ML-DD-r2SCANH with spin-orbit coupling predicts that orthorhombic Lu1 Rb1 Te3 Zn1 (Cmcm) has an Eg^dir − Eg (DD-r2SCANH) of 0.037 eV. ML-DD-r2SCANH with spin-orbit coupling gives orthorhombic Cs1 Mg2 Sc3 Te8 Zn1 (Cmc21) an Eg^dir − Eg (DD-r2SCANH) of 0.027 eV. ML-DD-r2SCANH with spin-orbit coupling predicts that WOS (P3m1) has an Eg^dir − Eg (DD-r2SCANH) of 0.615 eV. ML-DD-r2SCANH with spin-orbit coupling predicts that tetragonal Nb2 O20 P5 Sb1 (P4) has an Eg^dir − Eg (DD-r2SCANH) of 0.014 eV. ML-DD-r2SCANH with spin-orbit coupling predicts that CuZn2InS4 (I-4) has an Eg^dir − Eg (DD-r2SCANH) of 0.000 eV. ML-DD-r2SCANH with spin-orbit coupling predicts that tetragonal O20 Ta3 V5 (P4) has an Eg^dir − Eg (DD-r2SCANH) of 0.016 eV. ML-DD-r2SCANH with spin-orbit coupling gives tetragonal C1 O6 Zn4 (I-42d) an Eg^dir − Eg (DD-r2SCANH) of 0.025 eV. ML-DD-r2SCANH gives trigonal F8 Mg1 Mo1 (P-3) an Eg^dir − Eg (DD-r2SCANH) of 0.011 eV. ML-DD-r2SCANH with spin-orbit coupling gives tetragonal Ba1 O5 Si1 Sr2 (I4/mcm) an Eg^dir − Eg (DD-r2SCANH) of 0.012 eV. ML-DD-r2SCANH with spin-orbit coupling gives orthorhombic Al1 Ga4 O9 S3 Tl3 (Cmc21) an Eg^dir − Eg (DD-r2SCANH) of 0.026 eV. ML-DD-r2SCANH with spin-orbit coupling gives Sr7Zr(GaO3)6 (R-3) an Eg^dir − Eg (DD-r2SCANH) of 0.010 eV. ML-DD-r2SCANH with spin-orbit coupling predicts that Bi2Ga4O9 (Pbam) has an Eg^dir − Eg (DD-r2SCANH) of 0.031 eV. ML-DD-r2SCANH with spin-orbit coupling gives orthorhombic Ga1 Li1 Na2 P2 (Ibam) an Eg^dir − Eg (DD-r2SCANH) of 0.350 eV. ML-DD-r2SCANH with spin-orbit coupling gives Sr2LaScO5 (P212121) an Eg^dir − Eg (DD-r2SCANH) of 0.012 eV. ML-DD-r2SCANH with spin-orbit coupling gives monoclinic Ir1 S1 Sn1 (P21/c) an Eg^dir − Eg (DD-r2SCANH) of 0.298 eV. ML-DD-r2SCANH predicts that orthorhombic Ag1 K1 Nd2 S4 (Cmcm) (remark: 4f levels left out) has an Eg^dir − Eg (DD-r2SCANH) of 0.092 eV. ML-DD-r2SCANH with spin-orbit coupling gives MgCd3O4 (P63mc) an Eg^dir − Eg (DD-r2SCANH) of 0.000 eV. ML-DD-r2SCANH with spin-orbit coupling predicts that trigonal Ag2 S2 Sr1 (P-3m1) has an Eg^dir − Eg (DD-r2SCANH) of 0.000 eV. ML-DD-r2SCANH gives AlSF (I-4m2) an Eg^dir − Eg (DD-r2SCANH) of 0.146 eV. ML-DD-r2SCANH with spin-orbit coupling predicts that cubic Ba2 Hf1 O6 Po1 (Fm-3m) has an Eg^dir − Eg (DD-r2SCANH) of 0.000 eV. ML-DD-r2SCANH with spin-orbit coupling gives orthorhombic Ca2 Cu1 Ga1 S4 (Pmn21) an Eg^dir − Eg (DD-r2SCANH) of 0.000 eV. ML-DD-r2SCANH with spin-orbit coupling gives monoclinic B1 Cr1 La2 N6 Y1 (C2/m) an Eg^dir − Eg (DD-r2SCANH) of 0.129 eV. ML-DD-r2SCANH with spin-orbit coupling gives monoclinic Hf1 O5 Te1 (P21/c) an Eg^dir − Eg (DD-r2SCANH) of 0.041 eV. ML-DD-r2SCANH with spin-orbit coupling predicts that monoclinic Al3 As8 Co1 In3 Sb1 (C2/c) has an Eg^dir − Eg (DD-r2SCANH) of 0.059 eV.